Machine-learning estimates, not calculations

| compound | functional | remark | work of separation [J/m²] |
|---|---|---|---|
| bcc Na (100)/hexagonal MoSe2 (0001) | ML-r2SCAN+rVV10 | this method failed a lab check: work of separation | 0.7 |
| cubic CdS (100)/orthorhombic InS (100) | ML-r2SCAN+rVV10 | - | 0.2 |
| orthorhombic FeAl3Si2 (100)/monoclinic Ga2O3 (100) | ML-r2SCAN+rVV10 | this method failed a lab check: work of separation | 0.9 |
| P4/mmm NbRu(111) on P-4m2 AlInP2(112) [zincblende (110)] | ML-r2SCAN+rVV10 | this method failed a lab check: work of separation | 2.9 |
| N-terminated ε-TaN-structured TaN (11−21)–CuAu (101) interface | ML-r2SCAN+rVV10 | this method has passed no lab check, and failed one on pairs that react | 2.2 |
| P63/mmc Sr(0001) on Pca21 ZrO2(100) | ML-r2SCAN+rVV10 | this method failed a lab check: work of separation | 1.4 |
| tetragonal TiAl (101)/tetragonal Ba2SnO4 (001) | ML-r2SCAN+rVV10 | this method failed a lab check: work of separation | 1.2 |
| tetragonal TaO2 (100)/cubic LaNi2 (111) | ML-r2SCAN+rVV10 | - | 1.8 |
| fcc Ni (100)/monoclinic HfO2 (10-1) | ML-r2SCAN+rVV10 | this method failed a lab check: work of separation | 1.6 |
| orthorhombic LaGaO3 (100)/tetragonal AlGaAs2 (100) [zincblende (110)] | ML-r2SCAN+rVV10 | - | 2 |
| cubic LaPb3 (110)/sillenite Bi12GeO20 (110) | ML-r2SCAN+rVV10 | this method failed a lab check: work of separation | 1.6 |
| 1T'-MoTe2 (001)/cubic CuBr (110) | ML-r2SCAN+rVV10 | this method failed a lab check: work of separation | 0.2 |
| corundum-structured Al2O3 (11−20)–Li (110) interface | ML-r2SCAN+rVV10 | this method failed a lab check: a work of adhesion's change between two substrates | 1.5 |
| rhombohedral RbLaS2 (10-14)/cubic BaF2 (110) | ML-r2SCAN+rVV10 | - | 0.7 |
| hexagonal Hf2S (0001)/tetragonal NbPd3 (112) | ML-r2SCAN+rVV10 | - | 4.3 |
| cubic SrPd2 (110)/tetragonal ZnGeAs2 (110) | ML-r2SCAN+rVV10 | this method failed a lab check: work of separation | 1.8 |
| monoclinic Pt3Si (110)/rhombohedral RbHoSe2 (10-14) | ML-r2SCAN+rVV10 | this method failed a lab check: work of separation | 1.2 |
| tetragonal ZrH2 (101)/body-centered tetragonal In (110) | ML-r2SCAN+rVV10 | - | 1.3 |
| α-GaGeTe (0001)/trigonal CaI2 (0001) | ML-r2SCAN+rVV10 | - | 0.2 |
| Fm-3m Rh(111) on P-3m1 SnS2(0001) | ML-r2SCAN+rVV10 | this method failed a lab check: work of separation | 2 |
| tetragonal TiSb2 (112)/cubic ZrIr3 (111) | ML-r2SCAN+rVV10 | - | 3.4 |
| AgMg(110) on Nb2C(01−11) (anti-CdI2 structure) | ML-r2SCAN+rVV10 | this method has passed no lab check, and failed one on pairs that react | 2.3 |
| Pm-3m Ti3InN(110) on C2/c Cu6Sn5(100) | ML-r2SCAN+rVV10 | - | 3.3 |
| Mo-terminated Mo3Si (110)–Sn (100) interface | ML-r2SCAN+rVV10 | this method has passed no lab check, and failed one on pairs that react | 3.1 |
| Fm-3m SnF3(110) on P-4m2 InGaSb2(100) [zincblende (110)] | ML-r2SCAN+rVV10 | - | 0.5 |
| cubic FeNi3 (110)/orthorhombic PdSe2 (001) | ML-r2SCAN+rVV10 | this method failed a lab check: work of separation | 1.9 |
| orthorhombic Sc2Te3 (001)/cubic AgBr (100) | ML-r2SCAN+rVV10 | - | 0.6 |
| orthorhombic Ba2ZnAs2 (010)/cubic BAs (110) | ML-r2SCAN+rVV10 | - | 0.6 |
| orthorhombic Ru2Si (100)/orthorhombic Sr3GeO (100) | ML-r2SCAN+rVV10 | this method failed a lab check: work of separation | 2.2 |
| hexagonal AlB2 (10-12)/orthorhombic Nb2C (100) | ML-r2SCAN+rVV10 | - | 3.7 |
| F-43m TaRuSb(110) on R-3m RbHoSe2(10-14) | ML-r2SCAN+rVV10 | - | 1 |
| NaCl-type ThGe (100)/antifluorite Na2Te (111) | ML-r2SCAN+rVV10 | this method failed a lab check: work of separation | 0.6 |